Estimated by a model fitted to DFT

According to ML-r²SCAN+rVV10, I4/mmm Y2BiO2(103) on Immm Nb3B4(001) has a work of separation (WoS) of 2.44 J/m^2. According to ML-r²SCAN+rVV10, Fd-3m Fe3O4(100) on Cmcm NiB(010) has a work of separation (WoS) of 2.2 J/m^2. According to ML-r²SCAN+rVV10, tetragonal Nb3Si2(111) on orthorhombic ScGe2(010) has a work of separation (WoS) of 3.36 J/m^2. According to ML-r²SCAN+rVV10, rhombohedral Pt2Te3(0001) on cubic Rb2PbCl6(111) (remark: this method failed a lab check: work of separation) has a work of separation (WoS) of 0.27 J/m^2. At the ML-r²SCAN+rVV10 level, cubic ZrC(100) on tetragonal SnO2(110) (remark: this method failed a lab check: work of separation) shows a work of separation (WoS) of 1.46 J/m^2. According to ML-r²SCAN+rVV10, hexagonal CuS(0001) on W(100) [Im-3m] has a work of separation (WoS) of 4.48 J/m^2. At the ML-r²SCAN+rVV10 level, orthorhombic Ni2Ge(001) on cubic YZn(100) shows a work of separation (WoS) of 3.55 J/m^2. According to ML-r²SCAN+rVV10, Fm-3m K2PtCl6(100) on I-42d SiO2(100) has a work of separation (WoS) of 0.61 J/m^2. According to ML-r²SCAN+rVV10, tetragonal ZnGeAs2(100) on tetragonal SmSF(001) has a work of separation (WoS) of 0.75 J/m^2. According to ML-r²SCAN+rVV10, cubic Ni(100) on orthorhombic ThS2(001) (remark: this method failed a lab check: work of separation) has a work of separation (WoS) of 2.38 J/m^2. At the ML-r²SCAN+rVV10 level, hexagonal CdBr2(0001) [4H polytype] on hexagonal InN(0001)A shows a work of separation (WoS) of 0.71 J/m^2. At the ML-r²SCAN+rVV10 level, hexagonal Ta2AlC(0001) on cubic PrB6(111) shows a work of separation (WoS) of 4.29 J/m^2. At the ML-r²SCAN+rVV10 level, C2/m Pt3Si(11-1) on P6222 NbGe2(10-10) shows a work of separation (WoS) of 3.27 J/m^2. At the ML-r²SCAN+rVV10 level, Pm-3m LuMg(100) on Cmce BaB2Se6(001) (remark: this method failed a lab check: work of separation) shows a work of separation (WoS) of 4.12 J/m^2. According to ML-r²SCAN+rVV10, the GeO2(101) (rutile structure)/Ca(001) interface (remark: this method failed a lab check: a work of adhesion's change between two substrates) has an interfacial cleavage energy of 3.62 J/m^2. At the ML-r²SCAN+rVV10 level, cubic BaZrO3(110) on orthorhombic Ag2SeO4(011) shows a work of separation (WoS) of 1.48 J/m^2. At the ML-r²SCAN+rVV10 level, hexagonal CoSn(10-10) on cubic ZrN(100) shows a work of separation (WoS) of 2.39 J/m^2. According to ML-r²SCAN+rVV10, cubic Na(111) on hexagonal BaAg5(0001) has a work of separation (WoS) of 1.34 J/m^2. According to ML-r²SCAN+rVV10, cubic NiAl(110) on orthorhombic Sr2In2O5(100) (remark: this method failed a lab check: work of separation) has a work of separation (WoS) of 2.42 J/m^2. At the ML-r²SCAN+rVV10 level, orthorhombic RuAl2(101) on hexagonal AlN(10-10) shows a work of separation (WoS) of 2.19 J/m^2. According to ML-r²SCAN+rVV10, hexagonal Ru2B3(10-10) on cubic CdS(110) (remark: this method failed a lab check: work of separation) has a work of separation (WoS) of 1.55 J/m^2. At the ML-r²SCAN+rVV10 level, hexagonal Zr(10-11) on hexagonal Ho(0001) shows a work of separation (WoS) of 2.82 J/m^2. At the ML-r²SCAN+rVV10 level, cubic HfIr3(111) on cubic Al(100) shows a work of separation (WoS) of 4.65 J/m^2. According to ML-r²SCAN+rVV10, P63/mmc Hf3Al3C5(0001) on P-4m2 AlGaAs2(001) [zincblende (100)] (remark: this method failed a lab check: work of separation) has a work of separation (WoS) of 2.02 J/m^2.